These calculated values have been blurred a little, so none is exact

| Compound | Symmetry | System | Theory | Remark | Result |
|---|---|---|---|---|---|
| diamond cubic Si | Fd-3m | H at an interstitial site paired with Bi substituting for Si at nearest-neighbour distance | approximate HSE06 | - | binding energy, neutral complex from neutral partners 1.82 eV |
| HfZrO4 | Pc | single Ta atom replacing Hf directly beside the La_Zr substitutional defect, an ordered alloy | approximate HSE06 | - | binding energy (positive if they attract) (La_Zr(0) + Ta_Hf(+1) → La_Zr–Ta_Hf(+1)) 0.29 eV |
| bulk 2H-MoS2 | - | complex of Cl substituting for S and a Mo vacancy | approximate HSE06 | - | binding energy (positive if they attract) (Cl_S(+1) + v_Mo(-2) → Cl_S–v_Mo(-1)) 1.92 eV |
| baddeleyite-type HfO2 | - | Sn_Hf-Cu_i pair | approximate HSE06 | - | binding energy for all-neutral constituents 1.25 eV |
| α-Al2O3 | - | complex of a single N atom replacing O and the N-on-O substitution at nearest-neighbour separation | approximate HSE06 | - | binding energy (positive if they attract) (between neutral defects) 1.16 eV |
| β-Si3N4 | P63/m | complex of Mg at a Si site and O substituting for N | approximate HSE06 | the host may rearrange around Mg_Si–O_N(-3); the host may rearrange around O_N(-3); some electrons of O_N(-3) may be the host's own | binding energy when E_F lies at the conduction band's bottom -1.78 eV |
| monoclinic ZrO2 | - | Al replacing a Zr atom paired with F substituting for O | approximate HSE06 | - | energy gain upon Al_Zr(-1) + F_O(+1) → Al_Zr–F_O(0) 0.72 eV |
| zinc-blende BN | - | Mg_B-H_i complex | approximate HSE06 | - | neutral-state association energy 4.93 eV |
| 4H-SiC | - | Al on Si's site next to interstitial O | approximate HSE06 | - | fixed-charge binding energy for Al_Si(-1) + O_i(0) → Al_Si–O_i(-1) 0.21 eV |
| α-quartz SiO2 | - | K_i interstitial beside Sn on the Si site | approximate HSE06 | the host may rearrange around Sn_Si–K_i(-1); the host may rearrange around K_i(-1) | complex binding energy, Sn_Si(0) + K_i(-1) → Sn_Si–K_i(-1) 4.73 eV |
| wurtzite GaN | P63mc | iron replacing a gallium atom next to a nitrogen interstitial | approximate HSE06 | - | stabilization energy of the pair in Fe_Ga(0) + N_i(0) → Fe_Ga–N_i(0) 1.21 eV |
| zinc-blende GaAs | - | Cu occupying one Ga site with an interstitial H atom as its nearest neighbour | approximate HSE06 | - | binding energy (positive if they attract) (Fermi level at the valence band's top) 0.85 eV |